crystal & symmetry & method & estimated band gap [eV] \\
\hline
LaSb6PSe8S5 & C2/c & ML-r²SCAN+rVV10 & 1.40 \\